Properties predicted by machine learning for real and hypothetical materials:

Calculations on Cr2CoNi [Pmm2] with ML-r2SCAN yield a real part of the dielectric function at 633 nm of 6.3.

With ML-r2SCAN, we obtain for MnAg5Mo6S9 [Pmm2] a C44 of 15.9 GPa.

Calculations on Co2Nb4O15 [C2/c] with ML-r2SCAN yield a maximum local magnetic moment of 1.78 μ_B.

Calculations on Tl2IrS6 [P-1] with ML-r2SCAN+rVV10 yield a splitting between the lowest CB and the next like-spin CB of 0.30 eV.